Output of a DFT surrogate for materials that may not exist (not simulated directly).

When Fm-3m ScAs(100) on I-42m Cu2ZnSiTe4(103), fit 3 is calculated with ML-r²SCAN+rVV10 with HSE06 band edges (remark: this method failed a lab check), the electron barrier is 0.57 eV.
We ran ML-r²SCAN+rVV10 with HSE06 band edges on Ni3Ge(111) (Pm-3m) deposited on ZrS2(0001) (P-3m1) (remark: this method failed a lab check) and found that its electron barrier is 0.21 eV.
We ran ML-r²SCAN+rVV10 with HSE06 band edges on Fm-3m Ag(111) on P4/nmm Bi2OS2(001) (remark: this method failed a lab check) and found that its electron barrier is -0.45 eV.
When TaO2(110) (P42/mnm) deposited on BaMgF4(010) (Cmc21) is calculated with ML-r²SCAN+rVV10 with HSE06 band edges (remark: this method failed a lab check), the electron barrier is 2.13 eV.